Estimated by a model fitted to DFT

A-lanthana, Cu–Sn defect pair (Cu<sub>La</sub>–Sn<sub>La</sub>) by ML-HSE06 => pair binding energy (Fermi level at the conduction band minimum, isolated defects minus complex) -0.4 eV
β-gallium(III) oxide in C2/m, #12, Be–Li defect pair (Be<sub>i</sub>–Li<sub>i</sub>) by ML-HSE06 => pair binding energy ((Be<sub>i</sub>-Li<sub>i</sub>)<sup>•</sup> formed from Be<sub>i</sub><sup>×</sup> + Li<sub>i</sub><sup>•</sup>, isolated defects minus complex) 0.31 eV
ZnO in P63mc, Cu migration by the vacancy mechanism, wurtzite, on Zn's site, paired with a vacancy of Zn, charge -1 by ML-estimated r²SCAN => migration barrier 1.2 eV
HfSiO<sub>4</sub> (hafnium silicate) in I4<sub>1</sub>/amd, #141, Sb–Co defect pair (Sb<sub>Si</sub>–Co<sub>i</sub>) by ML-predicted HSE06 (remark: shallow levels aren't counted) => (3+/2+) thermodynamic transition level above the valence band edge 2.35 eV
rhombohedral LaAlO3 in R-3c, Ge on Al's site next to P on La's site by ML-estimated HSE06 => pair binding energy ((Ge<sub>Al</sub>-P<sub>La</sub>)<sup>•••</sup> formed from Ge<sub>Al</sub><sup>•</sup> + P<sub>La</sub><sup>••</sup>, isolated defects minus complex) 0 eV
cuprite (copper(I) oxide), N–Li defect pair (N<sub>O</sub>–Li<sub>i</sub>) by ML-estimated HSE06 => pair binding energy (Fermi level in the middle of the gap, isolated defects minus complex) 0.83 eV
monoclinic hafnia, P–N defect pair (P<sub>O</sub>–N<sub>i</sub>) by ML-HSE06 => pair binding energy (neutral defects, isolated defects minus complex) 2.24 eV
α-quartz SiO2 in P3221, Se on O's site next to interstitial Na by estimated HSE06 => pair binding energy (neutral defects, isolated defects minus complex) 0.51 eV